A fitted model's guesses for possibly hypothetical materials (not first-principles results)

| crystal | space group | theory | result |
|---|---|---|---|
| Cs2Ba2CaAl4Ga3F29 | P21/c, no. 14 | ML-DFT-r2SCAN | valence-band density-of-states effective mass 21.1 mₑ |
| YNbFe2Bi2 | Pmn21, no. 31 | ML-DFT-r2SCAN | κL,min 0.628 W m-1 K-1 |